formula  space group  case  method  remark  result
Ag2 Mn1 O6 Te1  R3, no. 146  -  ML-r2SCAN+U  -  m_h* 3.7 m_0
O5 P1 V1  C2/c, no. 15  -  ML-r2SCAN  -  formation energy -2.39 eV/atom
a-Ge₃₃Sb₆Te₁₀Se₅₁ (at.%)  -  -  ML-r2SCAN+D3  a learned potential made the glass  ΔE_f -0.14 eV/atom
BaMnTaN3  C2/c  (201) surface  ML-r2SCAN  -  IP 2.37 eV
Pd3Ge  P63/mmc  (10-10) surface  an ML model of the study of adsorption in HSE06+D4 (starting from r2SCAN's structures)  -  S* adsorption energy ΔE_ads (hybrid DFT, HSE06+D4) -1.24 eV
Al2 Cr4 Fe1 O18 V3  P3m1, no. 156  -  ML-HSE06  -  estimated band gap 2.45 eV
In0.75Ga0.25As0.8125Sb0.1875/In0.125Ga0.875As0.875Sb0.125 on GaAs(001)  -  -  ML-HSE06 + spin-orbit coupling  this method failed a lab check  valence band step from In₀.₁₂₅Ga₀.₈₇₅As₀.₈₇₅Sb₀.₁₂₅ to In₀.₇₅Ga₀.₂₅As₀.₈₁₂₅Sb₀.₁₈₇₅ 0.29 eV
O32 Pt1 Ti15(001) slab  P4̄m2, no. 115  from the bulk band edges  ML-HSE06  -  IP 7.53 eV
crystalline Nb₃YN₄/a-HfO₂ interface, interfacial oxygen 2 nm⁻²  -  -  ML-r2SCAN  a learned potential made the glass  unrelaxed work of adhesion 3.74 J/m^2
Al3 Co1 Y8(112̄0) slab  P6₃mc, no. 186  -  ML-r2SCAN  -  γ_surf 1.19 J/m^2
Hf₂Si on ZnS (001)  -  -  ML-r2SCAN with HSE06 band edges  this method failed a lab check  E_c − E_F at the interface 0.95 eV
ZnPdSeO6  P-31c  -  ML-HSE06  -  optical dielectric constant 5.50
Ag5 Ga2 Zn5  C2/m, no. 12  -  ML-r2SCAN  -  estimated band gap 0.00 eV
Au1 Ni9 Ta2(104) slab  P4/mmm, no. 123  -  ML-r2SCAN  -  work function Φ 4.99 eV
β-In0.25Ga1.75O3/β-Al1.5Ga0.5O3 on β-Al0.75In0.5Ga0.75O3(001)  -  -  an ML model of a dielectric-dependent hybrid + spin-orbit coupling  this method failed a lab check  conduction band step from β-In₀.₂₅Ga₁.₇₅O₃ to β-Al₁.₅Ga₀.₅O₃ 1.32 eV
monolayer InSe on Os(0001)  -  -  ML-r2SCAN+rVV10  -  rigid work of separation 2.15 J/m^2
In5 Ir1 Tb1  P4/mmm, no. 123  -  ML-r2SCAN  -  bulk resistivity at room temperature 14.3 μΩ-cm
As1 Nb1 O6 Ti1  P3̄1c, no. 163  -  ML-r2SCAN+U  -  bulk modulus B 138 GPa
orthorhombic Na₃AgO₂ (112)/orthorhombic Sr₂Nb₂O₇ (010) stack  -  -  ML-r2SCAN+rVV10 with HSE06 band edges  -  valence band step from Sr₂Nb₂O₇ to Na₃AgO₂ 2.92 eV
Fm-3m NaCl(100) on P4mm BaZrO3(100)  -  -  ML-r2SCAN+rVV10 with HSE06 band edges  -  valence band step from BaZrO₃ to NaCl -0.48 eV
C3 N1 Ta4  R3̄m, no. 166  C/N site exchange, charge: 0  ML-r2SCAN  -  swap energy ΔE_swap for two nearby atoms -0.25 eV
a-Ge₁₇Si₄₂Te₄₁ (at.%)  -  -  ML-r2SCAN+rVV10  a learned potential made the glass  dens. 4.35 g/cm³
BaZrO₃/CaSnO₃ heterojunction (substrate: KTaO₃(001))  -  -  an ML model of a dielectric-dependent hybrid + spin-orbit coupling  this method failed a lab check  valence band step from CaSnO₃ to BaZrO₃ 0.42 eV
crystalline MoAlN₂/a-ZrO₂ interface  -  -  ML-r2SCAN  a learned potential made the glass  unrelaxed work of adhesion 2.81 J/m^2
AlGaSb (37.5% Al)/In₀.₁₂₅Al₀.₈₇₅As₀.₁₂₅Sb₀.₈₇₅ heterojunction (substrate: InP(001))  -  -  ML-HSE06 + spin-orbit coupling  this method failed a lab check  conduction band step from Al₀.₃₇₅Ga₀.₆₂₅Sb to In₀.₁₂₅Al₀.₈₇₅As₀.₁₂₅Sb₀.₈₇₅ -0.10 eV
amorphous Al54Ta36Mo10 oxide  -  -  ML-r2SCAN+rVV10  a learned potential made the glass  Young modulus 111 GPa
Cu2 Se3 Sn1 Te1 Zn1  P1, no. 1  -  ML-r2SCAN  without LO-TO splitting  highest Γ-point phonon frequency 225 1/cm
cubic NbO (110) on a tetragonal PbTiO₃ (100) substrate  -  -  ML-r2SCAN+rVV10  this method failed a lab check  ideal work of separation 2.51 J/m^2
YCu₅ on 4H-SiC (0001̄)  -  -  ML-r2SCAN  -  interfacial energy γ 1.34 J/m^2
kesterite-type Cu₂ZnGeSe₄  -  -  ML-r2SCAN  -  ε_s 13.7
Ba1 Ca1 Mg1 Mo1 O6(0001) slab  R3, no. 146  -  ML-r2SCAN  -  IP 4.62 eV
cubic AuZn (110) on a tetragonal BaTiO₃ (100) substrate  -  -  ML-r2SCAN+rVV10  this method failed a lab check  ideal work of separation 1.05 J/m^2